According to ML-HSE06 on a learned potential's paths, O vacancy hopping in manganese oxide (MnO₂) (P3̄m1) (ion charge: -2, path: the easiest) has a migration barrier of 1.89 eV. According to ML-HSE06 on a learned potential's paths, interstitial Ca diffusion in calcium mercury telluride (CaHg₇Te₈) (F4̄3m) (ion charge: 2, path: the easiest) has a migration barrier of 0.71 eV. At the ML-r2SCAN on a learned potential's paths level, interstitial Ru diffusion in Zr-Co-Ru compound ZrCoRu (Pnma) (path: the easiest) shows a migration barrier of 0.73 eV. According to ML-r2SCAN on a learned potential's paths, interstitial N diffusion in palladium chromium nitride (PdCr₇N₁₆) (Pc) (path: the easiest) has a migration barrier of 1.24 eV.